# Approximate values from a learned model for known or invented materials

ML-r²SCAN+rVV10 gives bilayer CdTeO3(H2O) (remark: this method failed a lab check) a reversible work of separation per unit interface area of 0.353 J/m².